| crystal | theory | remark | Φ<sub>Bn</sub> [eV] |
|---|---|---|---|
| cubic Nb<sub>3</sub>Te (100) on top of orthorhombic Ca<sub>2</sub>Sn (100), coincidence cell 4 | ML-r²SCAN+rVV10 with HSE06 band edges | this method failed a lab check | 0.23 |